None of the values below was calculated or measured; each is a machine-learned estimate of what the named method would yield. Some random noise has been added.

ML-estimated HSE06 predicts the pair dissociation energy (energy needed to split the neutral pair into isolated neutral defects) for a single Cu atom replacing Ga and the S-on-O substitution on neighbouring sites in Ga2O3 (C2/m) to be 0.5 eV.
Property: binding energy (drop in energy from two distant neutral defects to one neutral pair); system: a single W atom replacing Ga directly beside Ta at a site normally held by Ga in GaAs (F-43m); ML-estimated HSE06 value: about 0.1 eV.
With exchange and correlation described by ML-estimated HSE06, the binding energy (separated minus paired, all defects neutral) for a defect pair in wurtzite GaN with one F atom in place of a host N atom next to an interstitial Co atom is about 1.5 eV.
For an interstitial Zr atom taken up by an empty O lattice site in hafnon, HfSiO4, the pair binding strength (energy by which the neutral pair lies below its separate neutral constituents) expected from ML-estimated HSE06 is 3.14 eV.
Modelling As at a site normally held by O and the N interstitial side by side in SrTiO3 with ML-estimated HSE06, one finds that the pairing energy (isolated neutral defects minus neutral pair, positive if bound) is 2.7 eV.
For reference, the ML-estimated HSE06 pair binding strength (energy by which the neutral pair lies below its separate neutral constituents) for a single B interstitial and the P_Ti substitutional defect side by side in SrTiO3 is 2.6 eV.
For the binding energy (separated minus paired, all defects neutral) of the Ni-on-Zn substitution and the Br_S substitutional defect in adjacent positions in the zinc-blende ZnS lattice, ML-estimated HSE06 yields 1.56 eV.
The defect binding energy (pair and separate parts all uncharged, positive means bound) for a single Si atom replacing Se as a nearest neighbour of Ge substituting for W in bulk 2H-WSe2, according to ML-estimated HSE06, is 0.57 eV.
For the defect binding energy (pair and separate parts all uncharged, positive means bound) of crystalline InGaZnO4, with Ga and Zn ordered in rows with the Sc_Zn substitutional defect sitting right next to interstitial Sc, ML-estimated HSE06 yields about -0.7 eV.
According to ML-estimated HSE06, the defect-pair binding energy (all species neutral, positive for attraction) for the nearest-neighbour pair of substitutional F on the O site and the Sb_O substitutional defect in tetragonal SrTiO3 equals 1.5 eV.
When the nearest-neighbour pair of one Mn atom in an interstitial position and one N atom in an interstitial position in tetragonal SrTiO3 (remark: all defects neutral) is treated with ML-estimated HSE06, the pairwise binding energy is about 3.8 eV.
According to ML-estimated HSE06, the defect-pair binding energy for a complex of the Al-on-Si substitution and an extra Zr atom between lattice sites at nearest-neighbour separation in SiO2 (P3221) (remark: all defects neutral) equals about 7.16 eV.
The ML-estimated HSE06 neutral-state binding energy for wurtzite BeO with Ta at an interstitial site sitting right next to Pt at a site normally held by Be is 3.9 eV.
Q: What is the ML-estimated HSE06 neutral-state binding energy for monolayer MoSe2 containing a single Fe adatom and an extra Cl atom on the monolayer as nearest neighbours? A: 3.0 eV.
Checked the ML-estimated HSE06 binding energy (drop in energy from two distant neutral defects to one neutral pair) for monolayer MoS2 containing a single S vacancy and substitutional P on the S site as nearest neighbours and got about 1.81 eV.
